At the ML-r2SCAN level, PdB in P-1, #2 shows a shear modulus of 67 GPa.
According to ML-r2SCAN, CoSF in P2/m (at 300 K) has an isotopically pure lattice thermal conductivity of 9.1 W/(m K).
At the ML-r2SCAN level, a-Si0.66Al0.34O1.471N0.239 (remark: a learned potential made the glass) shows a static dielectric constant of 5.68.
At the ML-r2SCAN level, the (101) facet of CsAsF4 in P21, #4 shows an ionization energy of 6.64 eV.